Estimates, from a fitted model

Table. ML-estimated lattice constant c [Angstrom].
Pt₃Ru (#139): 6.28
Ir₂Ti (#194): 5.75
Ta₀.₃₁Mo₀.₆₉Se₂ (#160): 21.90
P4/mmm Zn0.116S0.464Ni0.44Pd0.98: 6.51
Eu₂MnO₃F (#139): 12.36
TbRuGe (#186): 5.25
BaLi₂Ca₂Si₂ (#166): 21.19
K₂SnHgS₄ (#121): 6.96
Ga₀.₉₄Al₀.₀₆S (#160): 26.18
CaZr₀.₆₈Mn₀.₃₂O₃ (#166): 14.52
Ge(CdSe₂)₂ (#82): 11.44
Al₂Sn (#140): 5.12
Y₀.₄₃Er₀.₅₇PO₄ (#141): 6.46
Ag₃LiCr₂O₈ (#164): 9.92
I4mm HfInGa2: 9.22
Li₂₅Ti₂₁ (#167): 12.64